Estimated by a model fitted to DFT

When the complex formed by a B-for-Si substitution and a Hf-for-Si substitution (B_{Si}–Hf_{Si}) in quartz (silica) (P3221) is calculated with estimated HSE06 (remark: shallow levels aren't counted), the (0/1−) charge transition level above the VBM is 2.1 eV.